Approximate values from a learned model for materials that may not exist (not simulated directly).

[ML-r2SCAN+U] CaFeSe4O10 (Pnc2) (remark: without LO-TO splitting): ω_max(Γ) = 869 cm-1
[ML-r2SCAN] BeBi3CrS7 (P6_3) (remark: without LO-TO splitting): ω_max(Γ) = 522 cm-1
[ML-r2SCAN+rVV10] AgInSSe (Cc) (remark: without LO-TO splitting): ω_max(Γ) = 317 cm-1
[ML-r2SCAN] Ba5Ir3O12 (P-62m) (remark: without LO-TO splitting): ω_max(Γ) = 685 cm-1